Machine-learning estimates, not calculations

surrogate HSE06 run on diamond-cubic Ge, B_Ge-Se_Ge pair finished: binding energy with the Fermi level at mid-gap = 0.41 eV
ML-estimated HSE06 run on 2H-WS2 [P63/mmc], In_W-V_W pair finished: pair binding energy (In_W(-1) + v_W(0) → In_W–v_W(-1)) = 0.98 eV
ML-predicted HSE06 run on α-quartz SiO2, Hf at a site normally held by Si in the first coordination shell of Sr on the Si sublattice finished: binding energy (positive if they attract) (Hf_Si(0) + Sr_Si(-1) → Hf_Si–Sr_Si(-1)) = 0.55 eV
ML-estimated HSE06 run on zinc-blende SiGe, O occupying one Si site as a nearest neighbour of one In atom in place of a host Si atom, an ordered alloy (remark: shallow levels aren't counted) finished: transition level below conduction band (+1/0) = 0.65 eV
estimated HSE06 run on wurtzite AlN, Ga on N's site next to Mn on Al's site finished: binding energy with pair and constituents neutral = 1.96 eV
ML-predicted HSE06 run on wurtzite ZnO, copper on the zinc site beside copper replacing a zinc atom (remark: shallow levels aren't counted) finished: +1/0 level, VBM-referenced = 0.23 eV
estimated HSE06 run on 4H-SiC [P63mc], Al_Si-Cl_i complex finished: charge-neutral pair binding energy = 3.96 eV
ML-predicted HSE06 run on baddeleyite-type HfO2, nearest-neighbor pair of substitutional Nb on the Hf sublattice and Mn substituting for Hf (remark: shallow levels aren't counted) finished: transition level above valence band (0/-1) = 2.51 eV